# Predictions of a model fitted to DFT for known or invented materials (not simulated directly)

Formula & Symmetry & Method & Average acoustic velocity [km s⁻¹] \\
\hline
ScHfY₂C₄ & P2/m & ML-r²SCAN & 4.40 \\
LiIn4Pt5 & P-3m1 & ML-r²SCAN & 1.91 \\
CaCuZrS4 & P-43m & ML-r²SCAN & 2.63 \\
LaHf₄Se₅ & C2/m & ML-r²SCAN & 2.67 \\
Ta6RhFe & Pm-3 & ML-r²SCAN & 2.91 \\
LaFeHf₃Nb & P6̄m2 & ML-r²SCAN & 2.12 \\
Sc₄TaFe₅ & P4/mmm & ML-r²SCAN & 3.02 \\
S3AlC2 & P63/mmc & ML-r²SCAN & 3.19 \\
Ta₅MoFe₄ & P4/mmm & ML-r²SCAN & 2.72 \\
In₄Mg₃Pd & P4/mmm & ML-r²SCAN & 1.71 \\
Ca₄Cu₇RhAu₁₂ & P2/m & ML-r²SCAN & 1.98 \\
Sc₆RhInTe & P6̄ & ML-r²SCAN & 2.92 \\